Estimates for ideal, clean interfaces

Compound, Method, Remark, Result
tetragonal FePt(001) on top of tetragonal FePd(101), surrogate r²SCAN+rVV10, -, ideal work of separation (W_sep) 4.36 J m⁻²
hexagonal Hf(0001) on top of cubic V(111), surrogate r²SCAN+rVV10, -, ideal work of separation (W_sep) 4.17 J m⁻²
I41/amd Sn(100) on P213 RhSi(100), surrogate r²SCAN+rVV10, -, ideal work of separation (W_sep) 1.54 J m⁻²
I41/amd WB(001) on P42/mnm IrO2(110), surrogate r²SCAN+rVV10, -, ideal work of separation (W_sep) 2.83 J m⁻²
cubic TaN(100) on top of monoclinic Nb6C5(021), surrogate r²SCAN+rVV10, -, ideal work of separation (W_sep) 2.75 J m⁻²
cubic Na(110) on top of orthorhombic Sr3SiO(100), surrogate r²SCAN+rVV10, this method failed a lab check: work of separation, ideal work of separation (W_sep) 0.44 J m⁻²
orthorhombic CuSe2(010) on top of rhombohedral RbLuSe2(10-14), surrogate r²SCAN+rVV10, this method failed a lab check: work of separation, ideal work of separation (W_sep) 0.43 J m⁻²
tetragonal Ti5Se4(100) on top of cubic ZnGa2O4(110), surrogate r²SCAN+rVV10, this method failed a lab check: work of separation, ideal work of separation (W_sep) 1.28 J m⁻²
Fm-3m Cu(111) on Pm-3m PdCu3(111), surrogate r²SCAN+rVV10, -, ideal work of separation (W_sep) 3.76 J m⁻²
cubic CoAl(110) on top of hexagonal LaSeF(10-10), surrogate r²SCAN+rVV10, this method failed a lab check: work of separation, ideal work of separation (W_sep) 0.51 J m⁻²
Ti-terminated 211 MAX-type Ti2SC(0001) covered by Pt3Sn(111), surrogate r²SCAN+rVV10, "this method has passed no lab check, and failed one on pairs that react", separation work 4.9 J m⁻²
Cmcm ZrSi2(010) on Fm-3m ZrB12(100), surrogate r²SCAN+rVV10, -, ideal work of separation (W_sep) 4.2 J m⁻²
Fm-3m KI(100) on P-3m1 La2O2S(0001), surrogate r²SCAN+rVV10, -, ideal work of separation (W_sep) 0.27 J m⁻²
cubic Co2MnSi(111) on top of trigonal La2O3(0001), surrogate r²SCAN+rVV10, this method failed a lab check: work of separation, ideal work of separation (W_sep) 2.22 J m⁻²
cubic ThN(110) on top of cubic Pd(100), surrogate r²SCAN+rVV10, -, ideal work of separation (W_sep) 3.72 J m⁻²
P6/mmm MgB2(10-11) on Fd-3m C(111), surrogate r²SCAN+rVV10, this method failed a lab check: work of separation, ideal work of separation (W_sep) 4.41 J m⁻²